Approximate values from a learned model for possibly hypothetical materials (not first-principles results).

When a stack with a mixed oxide of yttrium (75%) and lead (25%) between amorphous SiO2 and amorphous HfO2 is calculated with ML-r2SCAN (remark: a learned potential made the glass; this method failed a lab check; the HfO2 is largely crystalline), the threshold voltage shift is -0.564 V.